Learned estimates of DFT results for known or invented materials.

We ran ML-r2SCAN+rVV10 with HSE06 band edges on Fm-3m LuS(100) on P212121 BaGeO3(001) (remark: this method failed a lab check) and found that its φ_Bn is 0.06 eV. When Sc₂C (011̄1)/TiS₃ (001) is calculated with ML-r2SCAN+rVV10 with HSE06 band edges (remark: this method failed a lab check), the φ_Bn is 0.09 eV. We ran ML-r2SCAN+rVV10 with HSE06 band edges on Pt₃Si (101̄)/GaSe (0001) (P6₃/mmc) (remark: this method failed a lab check) and found that its φ_Bn is 0.76 eV. We ran ML-r2SCAN+rVV10 with HSE06 band edges on NbSi₂ (0001)/AgGaTe₂ (110) (remark: this method failed a lab check) and found that its φ_Bn is 0.45 eV. We ran ML-r2SCAN+rVV10 with HSE06 band edges on P63/mmc Zr(10-10) on P21/c La2SiO5(100), fit 2 (remark: this method failed a lab check) and found that its φ_Bn is 1.55 eV. When Pm-3m FeCo(110) on R-3 ZnTiO3(0001) is calculated with ML-r2SCAN+rVV10 with HSE06 band edges (remark: this method failed a lab check), the φ_Bn is 1.42 eV. We ran ML-r2SCAN+rVV10 with HSE06 band edges on Pd (100)/hexagonal BN (0001) (remark: this method failed a lab check) and found that its φ_Bn is 2.84 eV. When Fe₄N (110)/SrMgH₄ (010) (Cmc2₁) is calculated with ML-r2SCAN+rVV10 with HSE06 band edges (remark: this method failed a lab check), the φ_Bn is 1.12 eV. We ran ML-r2SCAN+rVV10 with HSE06 band edges on I4/m Hf5Te4(110) on C2/m Ga2O3(100) (remark: this method failed a lab check) and found that its φ_Bn is 0.00 eV. When Fm-3m CoSi2(110) on Pm-3m KMgF3(100), fit 2 is calculated with ML-r2SCAN+rVV10 with HSE06 band edges (remark: this method failed a lab check), the φ_Bn is 4.89 eV. When Co₂Si (101)/rhombohedral Mg₂SiO₄ (213̄1) is calculated with ML-r2SCAN+rVV10 with HSE06 band edges (remark: this method failed a lab check), the φ_Bn is 2.66 eV. We ran ML-r2SCAN+rVV10 with HSE06 band edges on bcc W (111)/BaSi₂O₅ (100) (remark: this method failed a lab check) and found that its φ_Bn is 1.27 eV. We ran ML-r2SCAN+rVV10 with HSE06 band edges on Pm-3m TmTl(100) on Cmc21 SrBi2Ta2O9(100) (remark: this method failed a lab check; 4f levels left out) and found that its φ_Bn is 0.72 eV. We ran ML-r2SCAN+rVV10 with HSE06 band edges on PtGe₂ (110)/GaS (0001) (remark: this method failed a lab check) and found that its φ_Bn is 0.53 eV. When hexagonal C (0001)/Er₂O₂Se (011̄1) is calculated with ML-r2SCAN+rVV10 with HSE06 band edges (remark: this method failed a lab check; 4f levels left out), the φ_Bn is 2.27 eV. We ran ML-r2SCAN+rVV10 with HSE06 band edges on NdHg (110)/SnO₂ (101) (remark: this method failed a lab check; 4f levels left out) and found that its φ_Bn is -0.37 eV. We ran ML-r2SCAN+rVV10 with HSE06 band edges on Fm-3m Au(111) on I4122 CdAs2(100), fit 2 (remark: this method failed a lab check) and found that its φ_Bn is 0.28 eV. When HfGe₂ (021)/WSe₂ (0001) is calculated with ML-r2SCAN+rVV10 with HSE06 band edges (remark: this method failed a lab check), the φ_Bn is 0.81 eV. We ran ML-r2SCAN+rVV10 with HSE06 band edges on In (001)/LaOF (001) (remark: this method failed a lab check) and found that its φ_Bn is 3.00 eV. When In (110)/SrO₂ (001) is calculated with ML-r2SCAN+rVV10 with HSE06 band edges (remark: this method failed a lab check), the φ_Bn is 2.62 eV. When PtSe₂ (0001)/ZnSe (110) is calculated with ML-r2SCAN+rVV10 with HSE06 band edges (remark: this method failed a lab check), the φ_Bn is 1.12 eV. We ran ML-r2SCAN+rVV10 with HSE06 band edges on ScSe (100)/Bi₄Te₃ (101̄4) (remark: this method failed a lab check) and found that its φ_Bn is -0.11 eV. When HfSi (210)/SrS (100) is calculated with ML-r2SCAN+rVV10 with HSE06 band edges (remark: this method failed a lab check), the φ_Bn is 0.95 eV. When Ti₃Al (0001)/SrN₆ (001) is calculated with ML-r2SCAN+rVV10 with HSE06 band edges (remark: this method failed a lab check), the φ_Bn is 1.28 eV.